Estimates only: a machine-learned model predicted what each named method would give, and no value below is a calculation or measurement. Some random noise has been added.

In surrogate r2SCAN+rVV10, the work of separation (relaxed, with the impurity staying on whichever surface gives the lower energy) associated with a layer of Ag(001) on a substrate of IrO2(100) with Cl at an areal density of 11.8 nm^-2 sandwiched between them (remark: this method has passed no lab check, and failed one on pairs that react) is about 1.9 J m⁻².
For reference, the surrogate DFT-r2SCAN interface segregation energy for the Ti5Ge3 (Mn5Si3 type)/SiGe(110) heterointerface hosting an interstitial Sc atom (remark: an idealized interface) is -2.0 eV.
Going by surrogate r2SCAN+rVV10, the work of adhesion (energy per area to part the interface into relaxed surfaces, leaving the impurity where the energy is lower) for Cu(111) in contact with SnO2(101) across an interface containing S at a coverage of 0.20 ML (remark: this method failed a lab check: a work of adhesion's change between two substrates) should be about 1.1 J m⁻².
For Cd(0001) deposited over C at 0.83 monolayer coverage on tetragonal zirconia-type ZrO2(101) (remark: this method failed a lab check: a work of adhesion's change between two substrates), the surrogate r2SCAN+rVV10 relaxed work of separation (impurity left on the energetically preferred surface) is 0.4 J m⁻².
The surrogate DFT-HSE06 result for the sequential binding energy (energy with which the preformed neutral cluster holds one further neutral interstitial) of a vacancy whose nearest neighbours include four Ge in silicon-I with an extra Zn atom between lattice sites attached is about 4.81 eV.
Result for substitutional yttrium on the silicon site neighboring substitutional sulfur on the oxygen site in quartz (O2Si) (No. 154), surrogate DFT-HSE06 level, binding energy (positive if they attract) (between neutral defects): 1.1 eV.
The entry for the ErSi/Ge(001) heterointerface hosting one Nb atom in an interstitial position (remark: an idealized interface) records the surrogate DFT-r2SCAN segregation energy (final minus initial energy as the dopant leaves the semiconductor interior for the best interface site) as -1.6 eV.
Checked the surrogate DFT-r2SCAN relaxed work of adhesion for the Bi(0001)-on-Ti2N(111) interface carrying Cr at a coverage of 2.00 ML (remark: not checked against measurements) and got 2.29 J m⁻².
Checked the surrogate DFT-HSE06 complex binding energy for neutral defects (positive means attraction) for As on W's site next to Fe on W's site in 2H-WSe2 (P63/mmc) and got 0.41 eV.
If you need the interfacial dopant segregation energy for a single Al interstitial placed at the Mg2La (relaxed from COD 2206344)-on-Si(111) interface (remark: an idealized interface), surrogate DFT-r2SCAN gives -2.9 eV.
